junction between In0.3125Ga0.6875As and In0.125Ga0.875As0.4375Sb0.5625, pseudomorphic on InP(001) / ML-HSE06+SOC (remark: this method failed a lab check) / valence-band offset (In0.3125Ga0.6875As minus In0.125Ga0.875As0.4375Sb0.5625): -0.42 eV
junction between GaP and In0.25Al0.75P, pseudomorphic on AlAs(001) / ML-HSE06+SOC (remark: this method failed a lab check) / valence-band offset (GaP minus In0.25Al0.75P): 0.53 eV
Al0.1875Ga0.8125N/In0.125Al0.5Ga0.375N on GaN(0001) / ML-HSE06+SOC (remark: this method failed a lab check) / valence-band offset (Al0.1875Ga0.8125N minus In0.125Al0.5Ga0.375N): 0.04 eV
junction between Al0.625Ga0.375As0.125Sb0.875 and InAs, pseudomorphic on GaSb(110) / ML-HSE06+SOC (remark: this method failed a lab check) / valence-band offset (Al0.625Ga0.375As0.125Sb0.875 minus InAs): 0.31 eV
junction between In0.75Ga0.25As and In0.25Al0.75P, pseudomorphic on In0.875Al0.125As(001) / ML-HSE06+SOC (remark: this method failed a lab check) / valence-band offset (In0.75Ga0.25As minus In0.25Al0.75P): 0.39 eV
junction between In0.5625Al0.0625Ga0.375As and Hg0.625Cd0.1875Mg0.1875S0.875Se0.125, pseudomorphic on InP(001) / ML-HSE06+SOC (remark: this method failed a lab check) / valence-band offset (In0.5625Al0.0625Ga0.375As minus Hg0.625Cd0.1875Mg0.1875S0.875Se0.125): 0.83 eV
junction between Zn0.375Mg0.625S0.9375Te0.0625 and MgS, pseudomorphic on ZnSe(001) / ML-HSE06+SOC (remark: this method failed a lab check) / valence-band offset (Zn0.375Mg0.625S0.9375Te0.0625 minus MgS): 1.07 eV
junction between GaAs0.125P0.875 and In0.0625Al0.875Ga0.0625As, pseudomorphic on GaAs0.125P0.875(110) / ML-HSE06+SOC (remark: this method failed a lab check) / valence-band offset (GaAs0.125P0.875 minus In0.0625Al0.875Ga0.0625As): -0.20 eV